Estimated by a model fitted to DFT

1. monoclinic ZrO2 (P21/c), Nb on Zr's site next to Ti on Zr's site: ML-HSE pair binding energy for neutral defects (isolated defects minus complex) 0.36 eV
2. HfO2 (hafnium oxide) (Pca2_1), nearest-neighbor La_Hf–Lu_Hf pair: surrogate HSE pair binding energy for La_Hf⁺ + Lu_Hf⁻ ⇌ (La_Hf-Lu_Hf)⁰ (isolated defects minus complex) 0.71 eV
3. silicon-I, nearest-neighbor Cr_i–Ni_i pair: ML-predicted HSE (remark: shallow levels aren't counted) trap level E_t − E_v (+/0) 1.06 eV
4. rutile tin dioxide, nearest-neighbor Va_O–Li_i pair: ML-HSE pair binding energy for Va_O²⁺ + Li_i⁺ ⇌ (Va_O-Li_i)³⁺ (isolated defects minus complex) -0.67 eV
5. BN (boron nitride) (F-43m), vacancy-assisted diffusion of substitutional chlorine on nitrogen sites, zinc-blende, 1+ charge state: ML-r²SCAN migration barrier 6.42 eV
6. low quartz (silica), nearest-neighbor Te_O–Y_Si pair: ML-HSE pair binding energy for E_F at midgap (isolated defects minus complex) 0.97 eV
7. HfZrO4 (HZO) (Pc), nearest-neighbor Sc_Hf–Ta_Zr pair, ordered alloy: estimated HSE pair binding energy for neutral defects (isolated defects minus complex) 4.24 eV
8. Ga2O3 (C2/m), Pd migration by the interstitial mechanism, β-phase, charge 0: ML-estimated r²SCAN migration barrier 0.36 eV